- SrZr0.75Sn0.25O3/K0.5Ag0.5TaO3 heterostructure on Ba0.5Pb0.5TiO3(001): an ML model of a dielectric-dependent hybrid+SOC (remark: this method failed a lab check) hole barrier from the first layer into the second -0.68 eV